{"formula": "cubic Fe (100) contact on hexagonal BeO (10-10)", "xc": "ML-r2SCAN+rVV10 with HSE06 band edges", "remark": "this method failed a lab check", "electron barrier [eV]": 4.61}
{"formula": "cubic TaN (100) contact on orthorhombic Sr2Nb2O7 (010)", "xc": "ML-r2SCAN+rVV10 with HSE06 band edges", "remark": "this method failed a lab check", "electron barrier [eV]": -0.04}
{"formula": "cubic LuMg (110) contact on cubic C (111), coincidence cell 3", "xc": "ML-r2SCAN+rVV10 with HSE06 band edges", "remark": "this method failed a lab check", "electron barrier [eV]": 4.19}
{"formula": "bcc Cs (110) contact on columbite CaNb2O6 (100)", "xc": "ML-r2SCAN+rVV10 with HSE06 band edges", "remark": "this method failed a lab check", "electron barrier [eV]": 0.86}
{"formula": "Fm-3m HfB12(110) on Fm-3m Cs2ZrCl6(100)", "xc": "ML-r2SCAN+rVV10 with HSE06 band edges", "remark": "this method failed a lab check", "electron barrier [eV]": 1.34}
{"formula": "cubic LuRh2 (110) contact on hexagonal Al5C3N (0001)", "xc": "ML-r2SCAN+rVV10 with HSE06 band edges", "remark": "this method failed a lab check", "electron barrier [eV]": 0.76}
{"formula": "α-Al (111) contact on tetragonal SnO2 (100)", "xc": "ML-r2SCAN+rVV10 with HSE06 band edges", "remark": "this method failed a lab check", "electron barrier [eV]": -0.54}
{"formula": "hexagonal Cr2AlC (0001) contact on fluorite ThO2 (110)", "xc": "ML-r2SCAN+rVV10 with HSE06 band edges", "remark": "this method failed a lab check", "electron barrier [eV]": 1.95}
{"formula": "C15 YRh2 (111) contact on orthorhombic Ca2Sn (100)", "xc": "ML-r2SCAN+rVV10 with HSE06 band edges", "remark": "this method failed a lab check", "electron barrier [eV]": 0.27}
{"formula": "B2 TiRe (110) contact on orthorhombic Sr2Nb2O7 (010)", "xc": "ML-r2SCAN+rVV10 with HSE06 band edges", "remark": "this method failed a lab check", "electron barrier [eV]": -0.04}
{"formula": "Pm-3m NbIr3(110) on R-3m KNdTe2(0001)", "xc": "ML-r2SCAN+rVV10 with HSE06 band edges", "remark": "this method failed a lab check; 4f levels left out", "electron barrier [eV]": 0.92}
{"formula": "trigonal Ag2F (10-10) contact on cubic AlSb (100), coincidence cell 2", "xc": "ML-r2SCAN+rVV10 with HSE06 band edges", "remark": "this method failed a lab check", "electron barrier [eV]": 1.33}
{"formula": "cubic LaRh2 (111) contact on rhombohedral RbSmO2 (10-14)", "xc": "ML-r2SCAN+rVV10 with HSE06 band edges", "remark": "this method failed a lab check; 4f levels left out", "electron barrier [eV]": 1.03}
{"formula": "cubic PdCu3 (111) contact on rhombohedral Bi2Te2Se (0001)", "xc": "ML-r2SCAN+rVV10 with HSE06 band edges", "remark": "this method failed a lab check", "electron barrier [eV]": -0.78}
{"formula": "413 MAX phase AlTi4N3 (0001) contact on tetragonal Ga2AsP (100) [zincblende (110)]", "xc": "ML-r2SCAN+rVV10 with HSE06 band edges", "remark": "this method failed a lab check", "electron barrier [eV]": 0.74}
{"formula": "NaCl-type LaBi (100) contact on rhombohedral LaAlO3 (01-12)", "xc": "ML-r2SCAN+rVV10 with HSE06 band edges", "remark": "this method failed a lab check", "electron barrier [eV]": 1.90}